Estimated by a model fitted to DFT

{"formula": "beta-Si3N4", "sg": "P63/m, hexagonal", "case": "defect pair of Si-site C and Si-site C", "xc": "ML-predicted HSE06", "remark": "shallow levels aren't counted", "charge-state transition level (-/2-) referenced to the VBM [eV]": 3.8}
{"formula": "zinc-blende GaAs", "case": "defect pair of Ga-site Ni and Ga-site Si", "xc": "ML-HSE06", "E_b (positive = bound) for Ni(Ga)⁻ + Si(Ga)⁺ → (Ni(Ga)–Si(Ga))⁰ [eV]": 0.26}